Estimated by a model fitted to DFT

Ru(0001) on PbWO4(001) (scheelite structure) was studied in surrogate r2SCAN+rVV10 (remark: this method failed a lab check: a work of adhesion's change between two substrates), where its work of separation equals 1.25 J/m².

NbTe4(100) on a RuIn3(101) substrate was studied in surrogate r2SCAN+rVV10 (remark: this method failed a lab check: work of separation), where its work of separation equals 1.19 J/m².

W2C(101) on a BaAg5(10-10) substrate was studied in surrogate r2SCAN+rVV10, where its work of separation equals 2.79 J/m².

Sb(0001) on a BaAl2O4(0001) substrate was studied in surrogate r2SCAN+rVV10 (remark: this method failed a lab check: work of separation), where its work of separation equals 0.45 J/m².

Within surrogate r2SCAN+rVV10, Ni3Se2(10-11) on a CoGe(110) substrate is found to have a work of separation of 1.84 J/m².

the N-terminated antiperovskite-type Ti3AlN(001)–NiAl(110) interface was studied in surrogate r2SCAN+rVV10 (remark: this method has passed no lab check, and failed one on pairs that react), where its work of separation equals 2.69 J/m².

Ni2In3(0001) on an Ag2SiS3(10-1) substrate was studied in surrogate r2SCAN+rVV10 (remark: this method failed a lab check: work of separation), where its work of separation equals 0.72 J/m².

P63/mcm Sc5Si3(0001) on Cccm SrGa2Te4(010) was studied in surrogate r2SCAN+rVV10 (remark: this method failed a lab check: work of separation), where its work of separation equals 1.62 J/m².

HfIr3(110) on a PtSi(101) substrate was studied in surrogate r2SCAN+rVV10, where its work of separation equals 4.49 J/m².

Within surrogate r2SCAN+rVV10, Fm-3m HfN(100) on P6/mmm TaB2(10-11) is found to have a work of separation of 2.27 J/m².

the SiO2(110) (rutile type)–Ba(110) interface was studied in surrogate r2SCAN+rVV10 (remark: this method failed a lab check: a work of adhesion's change between two substrates), where its work of separation equals 1.19 J/m².

ScPd3(110) on a NbSe3(001) substrate was studied in surrogate r2SCAN+rVV10, where its work of separation equals 1.77 J/m².

TiSi2(010) [Fddd] on a cubic CdS(111)A substrate was studied in surrogate r2SCAN+rVV10 (remark: this method failed a lab check: work of separation), where its work of separation equals 1.2 J/m².

Within surrogate r2SCAN+rVV10, NbSb2(20-1) on a TbMg(100) substrate is found to have a work of separation of 2.63 J/m².

CrB4(001) on a TiIr3(110) substrate was studied in surrogate r2SCAN+rVV10, where its work of separation equals 4.59 J/m².

Co2Al9(011) on a Hf(10-11) substrate was studied in surrogate r2SCAN+rVV10, where its work of separation equals 3.72 J/m².